Learned estimates of DFT results for known or invented materials (not first-principles results)

## RuTa/amorphous ZrO2 stack, with 4.5 O/nm² at the interface
ML-r²SCAN results
remark: a learned potential made the glass
unrelaxed work of separation: 3.53 J/m²

## crystalline TaV/amorphous HfO2 stack, with 4.5 O/nm² at the interface
ML-r²SCAN results
remark: a learned potential made the glass; this method failed a lab check
effective work function: 3.95 eV

## tetragonal Zr2Ni (211)/orthorhombic MoO3 (100) stack
ML-r2SCAN+rVV10 results
remark: this method failed a lab check
work of separation: 4.62 J/m²

## PtGe in Cmcm
ML-r²SCAN results
energy of formation: -0.35 eV per atom

## AlAsP (P fraction 0.25)/In0.125Al0.875P0.625Sb0.375 heterostructure, pseudomorphic on Si(001)
ML-HSE06 + SOC results
remark: this method failed a lab check
hole barrier from the first layer into the second: -0.79 eV

## cadmium bismuth scandium sulfide Cd2BiScS5 in Cmc21
ML-r2SCAN+rVV10 results
hole mass: 0.90 m_e

## GaAsP (P fraction 0.375)/SiGe (Ge fraction 0.4375) heterostructure, pseudomorphic on Ge(001)
ML-HSE06 + SOC results
remark: this method failed a lab check
hole barrier from the first layer into the second: -0.25 eV

## amorphous SiO2/HfO2 with an oxide layer of P
ML-r²SCAN results
remark: a learned potential made the glass; this method failed a lab check; the HfO2 is largely crystalline
threshold shift: -0.478 V

## strontium lanthanum selenide SrLa2Se4 in Pnma
ML-r2SCAN+rVV10 results
mean electron mass: 0.65 electron masses

## radium rhenium oxide RaReO3 in Pm-3m
ML-r2SCAN+U results
predicted band gap: 1.42 eV

## calcium gadolinium plutonium nitride CaGd3Pu4N8 in I4/mmm, V_N⁰, in the nitrogen-rich limit
ML-r²SCAN results
defect formation energy: 2.83 eV

## dysprosium silver oxide DyAgO2 in R-3m, V_O⁰, in the oxygen-rich limit
ML-r²SCAN results
defect formation energy: 4.65 eV

## potassium aluminum phosphide K6AlP3 in P21/m
ML-HSE06 results
electronic permittivity: 5.16

## intermetallic Li2Au3 (2 1 0) in P4132
ML-r2SCAN+rVV10 results
surface energy: 1.09 J/m²

## Cd6In2Na6S18Sn3 in C2/c
ML-r2SCAN+rVV10 results
bulk modulus: 41.4 GPa

## a-Ta0.63Si0.24Hf0.13O2.31
ML-r²SCAN results
remark: a learned potential made the glass
static dielectric constant: 13.0

## orthorhombic SrHfO3 (010)/cubic LuNiSb (100) stack
ML-r2SCAN+rVV10 with HSE06 band edges results
valence offset (film less substrate): -4.21 eV

## Cl8CsH2Mo in P-1
ML-r2SCAN+U+rVV10 results
mean electron mass: 4.8 electron masses

## AsAtZn2 in I-42d
ML-r2SCAN+rVV10 results
mean electron mass: 0.091 electron masses

## intermetallic SrCu2Al in Pnma
ML-r²SCAN results
plasma frequency: 3.01 eV

## TaMnHg8Pt in Fmm2
ML-r²SCAN results
plasma frequency: 3.49 eV

## intermetallic BaMg5In2 (1 2 1) in Immm
ML-r²SCAN results
work function: 3.58 eV

## GdYB6O12 in P1, (100) surface, from the bulk band edges
ML-r²SCAN results
ionization potential: 7.21 eV

## intermetallic Sr9Bi2Mg in P4/mmm
ML-r²SCAN results
bulk modulus: 19.2 GPa

## AuGa deposited on O-terminated diamond (110)
ML-r2SCAN with HSE06 band edges results
remark: this method failed a lab check
electron barrier: 3.67 eV

## InP/Al0.25Ga0.75As0.5625Sb0.4375 on GaAs(001)
ML-HSE06 + SOC results
remark: this method failed a lab check
hole barrier from the first layer into the second: -0.77 eV

## Ba2NiGe2 in Cmmm
ML-r²SCAN results
energy of formation: -0.48 eV per atom

## amorphous Si96Ti4 oxide
ML-r²SCAN results
remark: a learned potential made the glass
predicted gap with tail states: 4.41 eV

## As2S6Sr3 in C2/c
ML-r²SCAN results
energy of formation: -1.42 eV per atom

## W(110) on LiTaO3(10−10) (lithium niobate structure)
ML-r2SCAN+rVV10 with HSE06 band edges results
electron barrier: 1.03 eV

## C2Cl3Gd4 in Cmmm
ML-r²SCAN results
predicted band gap: 0.00 eV

## bcc molybdenum, dilute S solute
ML-r²SCAN results
heat of solution from its element: 1.24 eV